Machine-learning estimates, not calculations

ML-estimated r2SCAN+rVV10 run on film of NbTe₄(100) on SrZrN₂(101̄4) (remark: this method failed a lab check: work of separation) finished: work of separation = 0.81 J/m²
ML-estimated r2SCAN+rVV10 run on film of Nb₅Ge₃(110) on Ni₃Si(110) finished: work of separation = 5 J/m²
ML-estimated r2SCAN+rVV10 run on film of V₆Si₅(010) on RuB₂(001) finished: work of separation = 3.86 J/m²
ML-estimated r2SCAN+rVV10 run on film of TaN(101̄0) [P6̄m2] on TbTe(100) finished: work of separation = 1.31 J/m²
ML-estimated r2SCAN+rVV10 run on film of NbO(100) on NiAl(110) finished: work of separation = 3.27 J/m²
ML-estimated r2SCAN+rVV10 run on P63/mcm Sc5Ge3(0001) on Fm-3m PrH2(111) finished: work of separation = 1.57 J/m²
ML-estimated r2SCAN+rVV10 run on film of ThN(100) on VH₂(111) finished: work of separation = 1.98 J/m²
ML-estimated r2SCAN+rVV10 run on film of IrSi(011) on Ti₂GaN(101̄1) finished: work of separation = 3.1 J/m²
ML-estimated r2SCAN+rVV10 run on Fm-3m Ir2P(100) on Pm-3m BaNbO3(100) finished: work of separation = 4.29 J/m²
ML-estimated r2SCAN+rVV10 run on film of CoSi(100) on ScAuSn(100) (remark: this method failed a lab check: work of separation) finished: work of separation = 2.67 J/m²
ML-estimated r2SCAN+rVV10 run on film of OsSi(100) on Sr₄P₂O(001) finished: work of separation = 2.55 J/m²
ML-estimated r2SCAN+rVV10 run on film of Bi₂O₂S(110) on YOF(0001) finished: work of separation = 0.29 J/m²
ML-estimated r2SCAN+rVV10 run on film of Mo(110) on MoSe₂(0001) (remark: this method failed a lab check: work of separation) finished: work of separation = 1.48 J/m²
ML-estimated r2SCAN+rVV10 run on film of Sr₃SnO(100) on ZrB₁₂(100) finished: work of separation = 2.4 J/m²
ML-estimated r2SCAN+rVV10 run on film of Zr₃O(101̄1) on TlCl(100) (remark: this method failed a lab check: work of separation) finished: work of separation = 1.6 J/m²
ML-estimated r2SCAN+rVV10 run on film of TiSb₂(101) on Pd₂Si(101̄0) finished: work of separation = 2.22 J/m²
ML-estimated r2SCAN+rVV10 run on P63/mmc V2AlC(10-10) on P42/mnm MgSb2O6(101) (remark: this method failed a lab check: work of separation) finished: work of separation = 2.06 J/m²
ML-estimated r2SCAN+rVV10 run on interface between Sr(111) and α-silicon nitride-structured Si₃N₄(101̄0) (remark: this method failed its lab check) finished: work of separation = 2.28 J/m²
ML-estimated r2SCAN+rVV10 run on film of Cu₂SiS₃(010) on AlNbO₄(110) finished: work of separation = 1.18 J/m²
ML-estimated r2SCAN+rVV10 run on film of fcc Co(100) on Sr₂TiO₄(001) (remark: this method failed a lab check: work of separation) finished: work of separation = 0.65 J/m²
ML-estimated r2SCAN+rVV10 run on film of Pm(0001) on ZnSe(110) (remark: this method failed a lab check: work of separation) finished: work of separation = 1.8 J/m²
ML-estimated r2SCAN+rVV10 run on film of CoGe(001) on MgTi₂O₅(023) (remark: this method failed a lab check: work of separation) finished: work of separation = 1.48 J/m²
ML-estimated r2SCAN+rVV10 run on film of SrMg₂N₂(0001) on AuI(001) finished: work of separation = 0.34 J/m²
ML-estimated r2SCAN+rVV10 run on film of Ca₄As₂O(101) on SrF₂(110) finished: work of separation = 0.73 J/m²
ML-estimated r2SCAN+rVV10 run on film of 4H SiC(0001)A on FeAs₂(001) finished: work of separation = 3.08 J/m²
ML-estimated r2SCAN+rVV10 run on Cr(110) on B-ended MoB2(0001) (rhombohedral MoB2 structure) (remark: this method has passed no lab check, and failed one on pairs that react) finished: work of separation = 4.84 J/m²
ML-estimated r2SCAN+rVV10 run on film of Hf₃AlN(010) on ZrRh₃(110) finished: work of separation = 5.41 J/m²
ML-estimated r2SCAN+rVV10 run on interface between Al(001) and W₂C(101) (remark: this method has passed no lab check, and failed one on pairs that react) finished: work of separation = 3.69 J/m²
ML-estimated r2SCAN+rVV10 run on film of V(111) on Sr₃SnO(100) finished: work of separation = 2.15 J/m²
ML-estimated r2SCAN+rVV10 run on film of Li₃P(101̄0) on Li₃As(101̄0) finished: work of separation = 1.27 J/m²
ML-estimated r2SCAN+rVV10 run on interface between Al(111) and rock salt-structured TaN(110) (remark: this method has passed no lab check, and failed one on pairs that react) finished: work of separation = 3.44 J/m²
ML-estimated r2SCAN+rVV10 run on interface between Hf(0001) and MoSi₂(110) (remark: this method has passed no lab check, and failed one on pairs that react) finished: work of separation = 4.34 J/m²